All values below are estimates from a machine-learned model of what the named method would give, not calculations or measurements. Some random noise has been added.

The ML-estimated HSE06 prediction for the binding energy (positive if they attract) (between neutral defects) of a complex of a substitutional Hf impurity at the La site and the B interstitial (Hf_La–Bᵢ) in A-La₂O₃ is about 1.7 eV.
Within the ML-estimated HSE06 approximation, the binding energy (positive if they attract) (between neutral defects) for the Zn_Si–Naᵢ center in Si₂N₂O (Cmc2₁, no. 36) takes the value 6.0 eV.
For W_i-Ni_i in 2H-molybdenum(IV) sulfide, the ML-estimated HSE06 binding energy (positive if they attract) (between neutral defects) is 0.83 eV.
Estimated binding energy E_b for neutral pair from neutral constituents (energy released on pairing) for the complex formed by silver substituting for tin and hydrogen substituting for oxygen in rutile stannic oxide (ML-estimated HSE06): 1.8 eV.
Here the binding energy (isolated defects minus complex) for neutral defects for the (Br(O) + Pt(i)) complex in anatase TiO2 is given by ML-estimated HSE06 as about -0.16 eV.
The entry for a defect pair of Co at an interstitial site and S at an interstitial site in CuAu-type GaInAs₂ (atomically ordered alloy) records the ML-estimated HSE06 binding energy (positive if they attract) (between neutral defects) as about 1.36 eV.
Here the binding energy (> 0 is attractive) for neutral pair from neutral constituents for interstitial B next to interstitial Ni in tetragonal SrTiO3 (I4/mcm) is given by ML-estimated HSE06 as about -0.4 eV.
The pairing energy (neutral pair from neutral constituents, energy cost of separating the pair) for a Cd–Li defect pair (Cd_C–Li_C) in diamond (C), according to ML-estimated HSE06, is about 7.13 eV.
For the chlorine-tellurium pair (Cl_i–Te_O) in rutile germania (P42/mnm, no. 136), the pair binding energy (energy cost of separating the pair) for neutral defects expected from ML-estimated HSE06 is 0.7 eV.
The ML-estimated HSE06 prediction for the complex binding energy for neutral pair from neutral constituents (positive means attraction) of a Br-on-O substitution adjacent to a C-on-O substitution in cubic Sc2O3 (Ia-3) is 3.7 eV.
Based on ML-estimated HSE06, the E_bind (positive if bound) for neutral pair from neutral constituents for interstitial Pd adjacent to interstitial Zn in theta-Al2O3 is estimated at 1.1 eV.
If you need the binding energy Eb (energy released on pairing) for neutral pair from neutral constituents for a defect pair of tellurium replacing oxygen and a sodium interstitial in cuprite Cu2O, ML-estimated HSE06 gives 0.0 eV.
